Learned estimates of DFT results for materials that may not exist

crystal; symmetry; system; functional; result
Nb2O5; Pbam; -; ML-r2SCANh; ε(0) 32
Sr6Cu2In; Immm; (100) surface; ML-DFT (r2SCAN); WF 2.5 eV